Approximate values from a learned model for real and hypothetical materials (not first-principles results):

ML-r2SCAN+rVV10 run on amorphous 63.9BaO–18.4Bi2O3–17.7La2O3 (mol%) (remark: a learned potential made the glass) finished: elastic modulus = 40.7 GPa
ML-r2SCAN+rVV10 run on amorphous Zn60La40 oxide (remark: a learned potential made the glass) finished: elastic modulus = 79 GPa
ML-r2SCAN+rVV10 run on amorphous 70.2SiO2–25.1MgO–4.7B2O3 (mol%) (remark: a learned potential made the glass) finished: elastic modulus = 70 GPa
ML-r2SCAN+rVV10 run on amorphous Ge58Si10Te32 (remark: a learned potential made the glass) finished: elastic modulus = 47.0 GPa
ML-r2SCAN+rVV10 run on a-Ge21Te45S14Se20 (remark: a learned potential made the glass) finished: elastic modulus = 17.5 GPa
ML-r2SCAN+rVV10 run on amorphous 23.9Al2O3–38SiO2–16.9B2O3–21.1BaO (mol%) (remark: a learned potential made the glass) finished: elastic modulus = 59 GPa
ML-r2SCAN+rVV10 run on amorphous 52.8TeO2–43.5SiO2–3.6Y2O3 (mol%) (remark: a learned potential made the glass) finished: elastic modulus = 54 GPa
ML-r2SCAN+rVV10 run on amorphous 51.5Ta2O5–48.5ZrO2 (mol%) (remark: a learned potential made the glass) finished: elastic modulus = 103 GPa
ML-r2SCAN+rVV10 run on amorphous Bi64W17Fe11Ca8 oxide (remark: a learned potential made the glass) finished: elastic modulus = 46.0 GPa
ML-r2SCAN+rVV10 run on amorphous Ge60Al22Ga10Si8 oxide (remark: a learned potential made the glass) finished: elastic modulus = 64 GPa
ML-r2SCAN+rVV10 run on amorphous 44.8In2O3–27.6Ga2O3–27.6WO3 (mol%) (remark: a learned potential made the glass) finished: elastic modulus = 94 GPa
ML-r2SCAN+rVV10 run on amorphous 49.5SiO2–31.9ZrO2–9.9Lu2O3–8.8TiO2 (mol%) (remark: a learned potential made the glass) finished: elastic modulus = 90 GPa
ML-r2SCAN+rVV10 run on amorphous 56SnO2–29.7ZnO–14.3Ga2O3 (mol%) (remark: a learned potential made the glass) finished: elastic modulus = 121 GPa
ML-r2SCAN+rVV10 run on amorphous Ag52Ta34Ga14 oxide (remark: a learned potential made the glass) finished: elastic modulus = 73 GPa
ML-r2SCAN+rVV10 run on amorphous 76.9SiO2–13.6B2O3–4.7Al2O3–4.7ZrO2 (mol%) (remark: a learned potential made the glass) finished: elastic modulus = 56 GPa
ML-r2SCAN+rVV10 run on amorphous 50.6SrO–34.5SiO2–14.9B2O3 (mol%) (remark: a learned potential made the glass) finished: elastic modulus = 55 GPa
ML-r2SCAN+rVV10 run on a-Zr35C51Nb14 (mass density 2.160 g cm⁻³) (remark: a learned potential made the glass) finished: elastic modulus = 175 GPa
ML-r2SCAN+rVV10 run on amorphous P31Ge29Se40 (remark: a learned potential made the glass) finished: elastic modulus = 27.7 GPa
ML-r2SCAN+rVV10 run on amorphous Bi53Zr47 oxide (remark: a learned potential made the glass) finished: elastic modulus = 75 GPa
ML-r2SCAN+rVV10 run on amorphous Si76Sn24 oxide (remark: a learned potential made the glass) finished: elastic modulus = 68 GPa
ML-r2SCAN+rVV10 run on amorphous Cu62Si19K12Al7 oxide (remark: a learned potential made the glass) finished: elastic modulus = 57 GPa
ML-r2SCAN+rVV10 run on amorphous Zn49B28Al23 oxide (remark: a learned potential made the glass) finished: elastic modulus = 86 GPa
ML-r2SCAN+rVV10 run on a-Si0.75Al0.25O0.386N0.993 (remark: a learned potential made the glass) finished: elastic modulus = 211 GPa
ML-r2SCAN+rVV10 run on a-Zr0.66Si0.27Y0.07O0.863N0.735 (remark: a learned potential made the glass) finished: elastic modulus = 142 GPa